# Approximate values from a learned model for known or invented materials (not calculations)

ML-r2SCAN run on ZrIr₂Cu in P4/mmm, (212) slab finished: work function Φ = 4.40 eV
ML-r2SCAN+rVV10 run on scandium trialuminide (111)/tungsten monoboride (112) interface (remark: this method failed a lab check) finished: separation work = 3.13 J/m^2
ML-r2SCAN+rVV10 run on F-43m ZnS(110) on Im-3m W(110) (remark: this method failed a lab check) finished: ideal work of separation (W_sep) = 2.32 J/m^2
ML-r2SCAN run on Mn₂Fe₆CoB₁₁ in Fmm2 finished: predicted band gap E_g = 0.00 eV
ML-r2SCAN+D3 run on amorphous Te-As (43 at.% As, balance Te) (remark: a learned potential made the glass) finished: formation energy E_f = 0.12 eV/atom
ML-r2SCAN run on ReMnY4 in P-6m2 finished: G = 29.6 GPa
ML-r2SCAN run on BaAc2UN5 in Immm finished: electron effective mass = 3.7 m_0
ML-r2SCAN+rVV10 run on R-3c Ni3C(10-14) on Pm-3m SrTiO3(100) (remark: this method failed a lab check) finished: ideal work of separation (W_sep) = 2.22 J/m^2
ML-r2SCAN run on amorphous Fe-H-Y (17 at.% H and 7 at.% Y, balance Fe) (remark: a learned potential made the glass) finished: ΔE_f = 0.03 eV/atom
ML-r2SCAN+rVV10 with HSE06 band edges run on ML zirconium diselenide/magnesium (101̄0) (remark: this method failed a lab check) finished: Schottky barrier height for electrons = 0.21 eV
ML-r2SCAN+rVV10 run on Cs2RbMgBr5 in Immm, (011) surface finished: ionization potential = 5.82 eV
ML-r2SCAN+U run on Na₄Pd₃GaO₈ in P2/m finished: predicted band gap E_g = 0.23 eV
ML-GW (G0W0 from r2SCAN) run on SnS2O4 in C2/c finished: predicted band gap E_g = 5.07 eV
ML-r2SCAN run on Pd₄Zn₃Al in I4/mmm, (105) slab finished: work function Φ = 4.65 eV
ML-r2SCAN+rVV10 run on TbHg (100) on a barium stannate (100) substrate, coincidence cell 2 (remark: this method failed a lab check) finished: ideal work of separation (W_sep) = 4.26 J/m^2
ML-HSE06 run on CaLaInSnO₆ in Pc finished: electronic contribution to the dielectric constant = 3.96
ML-r2SCAN with HSE06 band edges run on YH2 on AlN(000-1) (remark: this method failed a lab check) finished: Schottky barrier height for electrons = 2.43 eV
ML-r2SCAN run on CsTh₂(PO₄)₃ in C2/c finished: bulk modulus = 95 GPa
ML-r2SCAN+rVV10 run on (BF₃)(PF₃) in P2₁3 finished: effective mass (holes) = 11.6 m_0
ML-r2SCAN run on Y₂InSbO₇ in Imma finished: effective mass (holes) = 1.32 m_0
ML-r2SCAN, quasi-harmonic to first order run on BaNdAl₃O₇ in Cmm2 finished: mean linear thermal expansion coefficient at room temperature from r2SCAN = 6.5 10⁻⁶/K
ML-r2SCAN+rVV10 run on BiGeTeSeI in R3m finished: electron effective mass = 0.243 m_0
ML-r2SCAN run on Ag3In on SiGe(001) finished: interfacial energy per unit area (γ_int) = 0.75 J/m^2
ML-RPBE run on BiNb₂SbO₈ in P2₁, (100) slab finished: RPBE adsorption energy of N = 2.50 eV
ML-r2SCAN+rVV10 run on RaPbBr2O4F2 in P4/mmm finished: predicted band gap E_g = 2.66 eV
ML-r2SCAN+rVV10 run on Cu₃Al (100) on a cubic germanium telluride (100) substrate (remark: this method failed a lab check) finished: ideal work of separation (W_sep) = 1.28 J/m^2
ML-r2SCAN run on Cu3Ga2 in R-3m finished: free-carrier plasma frequency = 8.00 eV
ML-HSE06 run on Y₂W₄O₁₅ in P2₁/c finished: electronic contribution to the dielectric constant = 3.04
ML-r2SCAN run on Ti₅Mn₂Ga in I4/mmm, (001) slab finished: adsorption energy E_ads of F at the r2SCAN level = -2.63 eV
ML-r2SCAN run on Y₁₂Co₅In in Immm, (010) slab finished: surface energy per unit area = 1.06 J/m^2
ML-r2SCAN with HSE06's shift run on amorphous Hf83Ge9Te8 oxide (remark: a learned potential made the glass; this method failed a lab check) finished: predicted optical band gap E_g from the Tauc plot = 4.73 eV
ML-r2SCAN+U run on Ni₆Fe₁₀O₂₁ in P3̄ finished: ΔH_f = -1.52 eV/atom